an ML model of an optimally tuned hybrid with spin-orbit coupling predicts that Cu2HgGeS4 in Pmn2_1 has a predicted bandgap energy of 1.20 eV.
ML-r²SCAN with HSE06 band edges predicts that a W vacancy defect (VW) in ordered W0.5Mo0.5Se2 in Ama2 (growth conditions giving the lowest defect formation energy) (remark: further charges may be stable) has a formation energy with the Fermi level at midgap of 3.27 eV.
ML-r²SCAN gives Zr2Ge2MoWO10 in P-1 a predicted bandgap energy of 0.61 eV.
ML-r²SCAN+rVV10 with HSE06 band edges predicts that the Nb (100)/ML h-BN junction (remark: this method failed a lab check) has an n-type SBH of 1.64 eV.
ML-r²SCAN gives a-Al2O3 covered by In3Ni (remark: a learned potential made the glass) a rigid work of separation of 0.39 J m-2.
ML-r²SCAN+rVV10 predicts that TiN (100) with a Sc2S3 (001) overlayer (remark: this method failed a lab check) has a work of separation (WoS) of 0.96 J m-2.
ML-r²SCAN gives Sr2MnMoN4 in Pmmn a hole mass of 2.18 m0.
ML-r²SCAN+rVV10 with HSE06 band edges predicts that monolayer GeSe on Fe(110) (remark: this method failed a lab check) has an n-type SBH of 1.00 eV.